# Predictions of a model fitted to DFT for real and hypothetical materials (not calculations)

- ZnTaDyB₂O₈ (No. 99): ML-DFT (r2SCAN) (remark: without LO-TO splitting) top optical phonon 1153 cm⁻¹
- amorphous Fe74Si12Ta9P5: ML-DFT (r2SCAN) (remark: a learned potential made the glass) formation energy 0.0 eV/atom